Approximate values from a learned model for real and hypothetical materials (not first-principles results).

[ML-DFT (r2SCAN)] orthorhombic ScIr2B2 [Fddd]: ωp = 3.88 eV
[ML-DFT (r2SCAN)] orthorhombic WPt6Cu5 [Cmmm]: ωp = 4.32 eV
[ML-DFT (r2SCAN)] orthorhombic Fe6Zn5Ge [Cmmm]: ωp = 3.95 eV
[ML-DFT (r2SCAN)] tetragonal Ca3Zn2Ga [P4/mmm]: ωp = 5.69 eV
[ML-DFT (r2SCAN)] orthorhombic Y6MoSi5 [Cmmm]: ωp = 2.09 eV
[ML-DFT (r2SCAN)] tetragonal AcTiSbPt2Au3 [P4/mmm]: ωp = 3.35 eV
[ML-DFT (r2SCAN)] Mn3Fe4Co2Ge3 [Cmme]: ωp = 3.09 eV
[ML-DFT (r2SCAN)] orthorhombic FeCo2Be [Cmcm]: ωp = 5.54 eV
[ML-DFT (r2SCAN)] Ca6Pd16Si7 [Fm-3m]: ωp = 2.70 eV
[ML-DFT (r2SCAN)] Nb3NiIr4 [I4/mmm]: ωp = 3.92 eV
[ML-DFT (r2SCAN)] LaRhInAu [Pmmm]: ωp = 4.79 eV
[ML-DFT (r2SCAN)] rhombohedral Tl4Cu [R-3m]: ωp = 6.82 eV
[ML-DFT (r2SCAN)] trigonal Fr3NaZn2F9 [P-3m1]: ωp = 0.65 eV
[ML-DFT (r2SCAN)] tetragonal Mg3Ti16Al3Co3Si6 [P4/mmm]: ωp = 1.76 eV
[ML-DFT (r2SCAN)] rhombohedral Fe4Te15P5Pb12 [R3]: ωp = 0.90 eV
[ML-DFT (r2SCAN)] cubic Ca3Co4Sb4 [I-43m]: ωp = 1.56 eV
[ML-DFT (r2SCAN)] hexagonal Mg2Zn9CoIr [P-62m]: ωp = 4.02 eV
[ML-DFT (r2SCAN)] tetragonal MgCu2Au2 [P4/mbm]: ωp = 6.67 eV
[ML-DFT (r2SCAN)] tetragonal Ca5Mg6Zn2As4Pd6 [P4/nmm]: ωp = 3.33 eV
[ML-r2SCAN+rVV10] tetragonal CaZrSb [I4/mmm]: ωp = 3.03 eV
[ML-DFT (r2SCAN)] tetragonal LaFe9Al4 [I4/mcm]: ωp = 3.02 eV
[ML-DFT (r2SCAN)] orthorhombic Sc4Fe15Si6B8 [Amm2]: ωp = 1.74 eV
[ML-DFT (r2SCAN)] tetragonal Y5Pd4Cu [P4/mmm]: ωp = 5.50 eV
[ML-r2SCAN+rVV10] trigonal YScRh4 [P-3m1]: ωp = 3.12 eV